Estimated by a model fitted to DFT

Within ML-estimated HSE06, an In_Hf substitution next to a hafnium vacancy in monoclinic HfO2 (remark: shallow levels aren't counted) is found to have a thermodynamic 0/-1 level above the valence band of 1.14 eV. P on Si's site next to interstitial Na in 4H-SiC was studied in ML-estimated HSE06, where its binding energy of the pair in charge state 0 equals 0.29 eV.